Machine-learning estimates for materials that may not exist.

Calculations on a (001) slab of W-Rh-Al compound WRh4Al5 (P4/mmm) with ML-r²SCAN yield a surface energy γ of 2.42 J/m².

Calculations on the MgF2 (110)/B2O3 (01-11) interface with ML-r2SCAN+rVV10 with HSE06 band edges yield a valence band offset (MgF2 relative to B2O3) of -1.92 eV.